# Predictions of a model fitted to DFT for real and hypothetical materials

crystal, theory, remark, valence-band offset (In0.9375Ga0.0625As0.9375Sb0.0625 minus AlAs0.375Sb0.625) [eV]
In0.9375Ga0.0625As0.9375Sb0.0625/AlAs0.375Sb0.625 on InAs0.875P0.125(001), ML-HSE06 with spin–orbit coupling, this method failed a lab check, 0.0